monolayer HfS2 on Sc(10-10) was studied in ML-r2SCAN+rVV10, where its energy per unit area to separate the interface into unrelaxed slabs equals 2.93 J m⁻². monolayer PtSe2 on Hf(10-10) was studied in ML-r2SCAN+rVV10, where its energy per unit area to separate the interface into unrelaxed slabs equals 4.55 J m⁻². Within ML-r2SCAN+rVV10, the Rh (111)–1L Bi2Te3 interface is found to have an energy per unit area to separate the interface into unrelaxed slabs of 1.89 J m⁻². Within ML-r2SCAN+rVV10, monolayer SnO on Zn(10-10) is found to have an energy per unit area to separate the interface into unrelaxed slabs of 0.36 J m⁻². the Ga (010)–1L Bi2Se3 interface was studied in ML-r2SCAN+rVV10, where its energy per unit area to separate the interface into unrelaxed slabs equals 1.00 J m⁻². the Sn (100)–1L ZrS3 interface was studied in ML-r2SCAN+rVV10, where its energy per unit area to separate the interface into unrelaxed slabs equals 0.36 J m⁻². Within ML-r2SCAN+rVV10, the Pd (111)–1L SnS interface is found to have an energy per unit area to separate the interface into unrelaxed slabs of 2.01 J m⁻². the Td-WTe2–1L MoSe2 interface was studied in ML-r2SCAN+rVV10, where its energy per unit area to separate the interface into unrelaxed slabs equals 0.27 J m⁻².